These calculated values have been blurred a little, so none is exact.

For interstitial tin (Sn_i) diffusion in ZrO2 (P21/c, no. 14, monoclinic, charge state 0), approximate r2SCAN gives the migration barrier (along [1 0 1]) as about 2.3 eV.
Evaluating the migration barrier (along [0 0 1]) for interstitial arsenic (As_i) diffusion in ordered Hf0.5Zr0.5O2 (Pc, no. 7, ordered ferroelectric, charge state -1) with approximate HSE06 gives about 0.31 eV.
The table lists the approximate r2SCAN migration barrier (along [1 0 0]) for interstitial gallium (Ga_i) diffusion in ordered Hf0.5Zr0.5O2 (Pc, no. 7, ordered ferroelectric, charge state +1) as 1.09 eV.
According to approximate HSE06, the migration barrier (in all three dimensions) for interstitial carbon (C_i) diffusion in ordered Si0.5Ge0.5 (F-43m, no. 216, ordered zinc-blende, charge state 0) equals about 0.74 eV.
What does approximate HSE06 give for the migration barrier (within the (0 0 1) plane) of interstitial hydrogen (H_i) diffusion in SiC (P63mc, no. 186, 4H, charge state -1)? about 2.39 eV.
The predicted migration barrier (in all three dimensions) for V_Ru-mediated Cu_Ru diffusion in Ru (P63/mmc, no. 194, hcp), using approximate r2SCAN, is about 2.06 eV.
In this work, the migration barrier (within the (0 0 1) plane) for interstitial zinc (Zn_i) diffusion in YOF (R-3m, no. 166, rhombohedral, charge state +2) at the approximate r2SCAN level is 2.78 eV.
Our approximate r2SCAN estimate of the migration barrier (within the (0 0 1) plane) for V_La-mediated Zn_La diffusion in La2O3 (P-3m1, no. 164, hexagonal, charge state -4) (remark: The guest and the vacancy have formal charges of one sign, so they may repel, and be kept together only by the definition) is about 1.33 eV.
Our approximate r2SCAN estimate of the migration barrier (in all three dimensions) for interstitial zinc (Zn_i) diffusion in Cu2O (Pn-3m, no. 224, cuprite, charge state +2) (remark: In r2SCAN a form with the displaced host atom further from the guest, or the host further rearranged, lies up to 0.1 eV below the lowest compact form; The lowest form's or the saddle's largest moves, in the smaller cell and then in HSE06, add up to over 0.8 Å, so HSE06's value is less sure) is 0.34 eV.
Within the approximate r2SCAN approximation, the migration barrier (in all three dimensions) for P migration by the interstitial mechanism in AlAs (F-43m, zinc-blende, charge +1) takes the value 1.17 eV.
The migration barrier (along [0 1 0]) for interstitial antimony (Sb_i) diffusion in InGaZnO4 (P2/m, no. 10, ordered crystalline, charge state +5) (remark: In r2SCAN a form with the displaced host atom further from the guest, or the host further rearranged, lies up to 0.8 eV below the lowest compact form; The lowest form's or the saddle's largest moves, in the smaller cell and then in HSE06, add up to over 0.8 Å, so HSE06's value is less sure), according to approximate r2SCAN, is 2.63 eV.
What does approximate HSE06 give for the migration barrier (along [0 0 1]) of interstitial sulfur (S_i) diffusion in GeO2 (P3121, no. 152, α-quartz, charge state 0)? 0.9 eV.
The table lists the approximate r2SCAN migration barrier (in all three dimensions) for interstitial antimony (Sb_i) diffusion in Y3Al5O12 (Ia-3d, no. 230, garnet, charge state -1) (remark: In r2SCAN a form with the displaced host atom further from the guest, or the host further rearranged, lies up to 0.4 eV below the lowest compact form; The lowest form's or the saddle's largest moves, in the smaller cell and then in HSE06, add up to over 0.8 Å, so HSE06's value is less sure) as 0.1 eV.
The migration barrier (in all three dimensions) obtained with approximate HSE06 for F migration by the vacancy mechanism in MgO (Fm-3m, rock-salt, on O's site, paired with a vacancy of O, charge +1) (remark: At the highest saddle the closed shell isn't the lowest electronic state) is about 4.40 eV.
In the case of interstitial chlorine (Cl_i) diffusion in AlN (P63mc, no. 186, wurtzite, charge state -1) (remark: r2SCAN's barrier changed by +0.32 eV from the smaller supercell to the larger, so it may not be converged in the cell's size), the migration barrier (within the (0 0 1) plane) from approximate HSE06 is about 0.97 eV.
When V_Al-mediated Si_Al diffusion in Al2O3 (C2/m, no. 12, θ-phase, charge state -2) is treated with approximate r2SCAN, the migration barrier (along [0 1 0]) is about 3.83 eV.
Going by approximate HSE06, the migration barrier (in all three dimensions) for interstitial palladium (Pd_i) diffusion in Y2O3 (Ia-3, no. 206, bixbyite, charge state 0) should be about 0.44 eV.
For reference, the approximate r2SCAN migration barrier (in all three dimensions) for interstitial sulfur (S_i) diffusion in LiTaO3 (R3c, no. 161, rhombohedral, charge state +2) is 1.15 eV.
